Surrogate-model predictions for known or invented materials:

ML-r2SCAN gives KZn6TlGe8As16 (#1) a bulk modulus B_0 of 58 GPa.

ML-r2SCAN predicts that Sr4MgIn3Ge12 (#216) has a bulk modulus B_0 of 51 GPa.